Neural-network predictions for real and hypothetical materials (not calculations).

Compound & Symmetry & Theory & Result \\
\hline
C38H12F10N4 & P-1 & ML-r2SCAN+rVV10 & effective hole mass 2.9 m0 \\
Ba4CuN3 & #13 & ML-optB86b-vdW & ΔH_f -0.5 eV/atom \\